Wherever a method is named below, the value is a machine-learned estimate of what it would give, not a calculation or measurement. Some random noise has been added.

System: an extra chlorine atom between lattice sites at the interface that Ge(100) forms with Ho0.7Si0.3O1.41N0.16 (remark: an idealized interface; a learned potential made the glass); functional: ML-estimated DFT (r2SCAN); segregation energy (minimum dopant energy over interface sites minus its energy within the semiconductor): -2.59 eV.
ML-estimated hybrid DFT (HSE06) predicts the pair binding energy for neutral defects (positive if bound) for the Se-Ga pair (Se_F–Ga_Ca) in fluorite CaF₂ to be 5.97 eV.
In the case of the vacancy-dopant cluster Ge4V in diamond cubic Si (Fd-3m) after capturing an interstitial scandium atom, the attachment energy (one extra neutral interstitial joining a neutral cluster, positive if bound) from ML-estimated hybrid DFT (HSE06) is 3.2 eV.
ML-estimated hybrid DFT (HSE06) predicts the pair binding energy for neutral defects (energy cost of separating the pair) for a nearest-neighbor Mo$_\text{Sn}$–F$_\text{i}$ pair in rutile O$_{2}$Sn (P4$_{2}$/mnm, No. 136) to be 2.0 eV.
Note that the ML-estimated hybrid DFT (HSE06) binding energy of the complex for neutral defects (isolated defects minus complex) for the Bi–Y complex (BiC–YC) in cubic diamond (C) is 3.53 eV.
For the pair binding energy (isolated defects minus complex) for neutral pair from neutral constituents for the selenium-lithium pair (Se<sub>Si</sub>–Li<sub>i</sub>) in Si-I, the ML-estimated hybrid DFT (HSE06) value is -0.1 eV.
